Learned estimates of DFT results

| Formula | Symmetry | Functional | Electron density of states mass [m_e] |
|---|---|---|---|
| Na3TlBr6 | P21/c | ML-r²SCAN+rVV10 | 0.92 |
| BaSr15O16 | Im-3m | ML-r²SCAN+rVV10 | 1.03 |
| MgMnH2Br2 | Cm | ML-r²SCAN+rVV10 | 3.5 |
| AgIn2PS2 | I-4m2 | ML-r²SCAN+rVV10 | 0.098 |
| Sm8As2Se2S13 | Cmm2 | ML-r²SCAN+rVV10 | 1.02 |
| AgMg2GaO4 | I-42m | ML-r2SCAN | 0.33 |
| Li4GaCr3O8 | P2/m | ML-r²SCAN+U | 6.3 |
| AgMoH2F8 | Pca21 | ML-r²SCAN+U | 13.4 |
| CuAcF6 | Fm-3m | ML-r²SCAN+U | 22.0 |
| Rb2NpPu2Se6 | C2/m | ML-r²SCAN+rVV10 | 8.5 |
| PbMgPdF6 | P-31c | ML-r²SCAN+U | 20.4 |
| NiPtO3 | P21 | ML-r²SCAN+U | 4.9 |